# Output of a DFT surrogate for known or invented materials (not calculations)

When Fm-3m SrTe(100) on Fd-3m Si(110), fit 2 is calculated with ML-r2SCAN+rVV10 (remark: this method failed a lab check), the interfacial work of separation is 0.63 J m-2.
We ran ML-r2SCAN+rVV10 on a Sr₃GeO(010) [Pnma]/AlP(100) [F4̄3m] stack (remark: this method failed a lab check) and found that its interfacial work of separation is 1.84 J m-2.
We ran ML-r2SCAN+rVV10 on a Li(110) [Im3̄m]/GaN(110) [F4̄3m] stack (remark: this method failed a lab check) and found that its interfacial work of separation is 2.01 J m-2.
When Pnnm NiSb2(010) on P63/mmc Re(0001) is calculated with ML-r2SCAN+rVV10 (remark: this method failed a lab check), the interfacial work of separation is 2.43 J m-2.